formula & symmetry & functional & daylight transmission at 10 nm thickness [%] \\
\hline
Zr$_3$RuNi & Cmcm & ML-r2SCAN & 21.7 \\
Ir$_2$Mn$_5$Zn$_5$ & C2/m & ML-r2SCAN & 21.3 \\
MnFeAsN & R3m & ML-r2SCAN & 25.7 \\
Hf$_6$Zr$_5$Zn$_4$In$_2$Rh$_9$ & P4/mmm & ML-r2SCAN & 24.9 \\
Sc$_7$Mn$_6$Al$_3$Ni$_3$Sn$_2$ & R3m & ML-r2SCAN & 25.8 \\
Nb6MoCr & I4/mmm & ML-r2SCAN & 16.7 \\
Zn$_{16}$Pd$_{15}$Pt$_5$Au$_4$ & P4/mmm & ML-r2SCAN & 31.1 \\
NbZn2Pd12Pt5 & I4/mmm & ML-r2SCAN & 17.2 \\
Sr$_2$Rh$_4$Ga$_3$Al & P$\bar{4}$m2 & ML-r2SCAN & 26.9 \\
Mg$_{20}$SnPd$_{19}$F$_7$ & Cm & ML-r2SCAN & 41.9 \\
W$_2$Pd$_3$Fe$_4$ & C2/m & ML-r2SCAN & 15.3 \\
Pt4Te3Se2 & C2/m & ML-r2SCAN & 22.6 \\
Y$_4$Zn$_3$Si & R$\bar{3}$m & ML-r2SCAN & 22.6 \\
ScZrPd$_{14}$ & P4/mmm & ML-r2SCAN & 19.7 \\
Ca$_2$ScInSn$_2$Au$_2$ & P1 & ML-r2SCAN & 20.6 \\
AlFeNiGe3 & P-42m & ML-r2SCAN & 18.9 \\
MgPd6Rh & P4/mmm & ML-r2SCAN & 21.2 \\
BaRaHoMgO$_6$ & P1 & ML-r2SCAN & 94 \\
ScIrNi & P$\bar{6}$2m & ML-r2SCAN & 18.5 \\
Ca3Ag4 & R-3 & ML-r2SCAN & 43.4 \\
Ba$_2$MgGa$_4$Al$_3$ & P$\bar{4}$m2 & ML-r2SCAN & 16.7 \\
Mg$_2$Hf$_3$Pd$_2$ & Cmmm & ML-r2SCAN & 23.4 \\
ScRhFe & Cmcm & ML-r2SCAN & 22.1 \\
Pd$_7$InZn$_2$ & I4/mmm & ML-r2SCAN & 24.7 \\